Estimates, from a fitted model

For each compound: ML-estimated fusion temperature [K]; ML-estimated volume modulus [GPa]
Gd3V7Zn8O30: 1400, 100
Nd26Ru8Mg9: 980, 51
Tb2Hf2S7 (Fd-3m, #227): 1900, 86
Rb3TbCl6: 1100, 16.1
K2HPdBrCl6: 500, 13.7
TeF6: 260, 8.8
Li3Sn: 1100, 27.9
La26Ru8Sb9: 1300, 52